Crystal	Functional	Remark	n-type SBH [eV]
NiSi2 contact on diamond(110)	ML-r2SCAN with HSE06 band edges	this method failed a lab check	4.40